Machine-learning estimates for materials that may not exist (not calculations).

ML-DFT (r2SCAN) run on Ni alloyed with F (T = 450 K) finished: Gibbs free energy of grain boundary segregation = -1.48 eV